Estimates, from a fitted model

Columns: ML-estimated elastic constant C33 [GPa]; ML-estimated modulus of compression [GPa]
Sr(HO)2, 35.5 31.8
Al0.95Zn0.05N, 376 210
YNiSF3, 152 80
Al0.84Y0.16N, 293 174
ScCoAl, 156 106